Crystal; Space group; Functional; Result
(100)-oriented Na6Sc6PdSe6O26 surface; I-4m2, tetragonal; ML-DFT-r2SCAN; valence band maximum below the vacuum level 5.12 eV
ordered Bi2Te1.5Se1.5; Cm, monoclinic; ML-r2SCAN and r2SCAN+rVV10; ε_∞ 20.3